# Neural-network predictions for possibly hypothetical materials (not calculations)

- amorphous Ge42Ti42Ga9Fe7 oxide: ML-r2SCAN+rVV10 (remark: a learned potential made the glass) volumetric mass density 4.05 g/cm³
- a-Ag–Ge–Te (13 at.% Ag, 34 at.% Ge and 53 at.% Te): ML-r2SCAN+rVV10 (remark: a learned potential made the glass) volumetric mass density 5.98 g/cm³